Values estimated by a neural network for real and hypothetical materials (not first-principles results)

## trigonal Br₉Sb₂Tl₃ [P3̄c1]
ML-hybrid DFT (HSE06) results
estimated E_gap: 2.44 eV